Neural-network predictions for real and hypothetical materials

AgGaSnS4 (I-4, no. 82), (001) face, from the bulk band edges | ML-r²SCAN | ionisation energy 6.44 eV